Task: estimate the ML-RPBE result for the (013) surface of Ni4Sn3Sb (Pmm2).
Answer: RPBE adsorption energy of C 3.19 eV

Task: estimate the ML-DFT-r2SCAN result for Cs7K5Y3ZnH23 (I4/mcm).
Answer: hole effective mass 1.59 m_0

Task: estimate the ML-r²SCAN+rVV10 result for PtN2Se2 (P2/c).
Answer: CBM effective mass 0.68 m_0

Task: estimate the ML-r²SCAN+rVV10 with HSE06 band edges result for Pt(111) on Ca-ended CaTiO3(010) (orthorhombic perovskite structure).
Answer: n-SBH 1.74 eV

Task: estimate the ML-r²SCAN, quasi-harmonic to first order result for Sr2RhCo2 (P-3m1).
Answer: direction-averaged linear expansion coefficient α_L(300 K) computed with the r2SCAN functional 13.4 ppm/K

Q: What does ML-DFT-HSE06 give for a (010)-oriented FeGeO4 surface (P-1) (from the bulk band edges)?
A: The ionization potential is 8.29 eV.

Q: What does ML-DFT-HSE06 give for LuHf2ZrN5 (Cm)?
A: The predicted E_gap is 2.20 eV.

Q: What does ML-r²SCAN with HSE06 band edges give for MoB on a Ga2AsSb(110) substrate (remark: this method failed a lab check)?
A: The n-SBH is -0.01 eV.

Q: What does ML-DFT-r2SCAN give for PtTi on amorphous HfO2 (remark: a learned potential made the glass)?
A: The work of adhesion W_ad for rigid separation is 3.34 J/m^2.

Task: estimate the ML-DFT-HSE06 result for C substituting for N (CN) in MgB9N (R-3m) (remark: further charges may be stable).
Answer: charge-state transition level (0/−1) referenced to the VBM 1.51 eV

Task: estimate the ML-r²SCAN+rVV10 result for bilayer SnNi2Se3 (remark: this method failed a lab check).
Answer: work of separation W_sep 0.475 J/m^2

Task: estimate the ML-r²SCAN+rVV10 result for Pb3O2(OH)Cl (Pmc2_1).
Answer: predicted E_gap 2.64 eV

Q: What does ML-DFT-r2SCAN give for Mn3Co2O8 (Pm)?
A: The average LTC at 300 K excluding isotope scattering, from r2SCAN Boltzmann transport calculations is 22.9 W m-1 K-1.

Task: estimate the ML-r²SCAN+rVV10 with HSE06 band edges result for a monoclinic Cu6Sn5(110)/cubic ZnTe(110) Schottky contact (remark: this method failed a lab check).
Answer: n-SBH 1.28 eV

Q: What does ML-DFT-r2SCAN give for a neutral missing Sn atom (VSn) in RbSnPS4 (P2_1/m) (Sn-rich regime)?
A: The defect formation energy is 1.97 eV.

Q: What does ML-r²SCANh give for BiNb2SbO8 (Cm)?
A: The E_f is -2.27 eV atom⁻¹.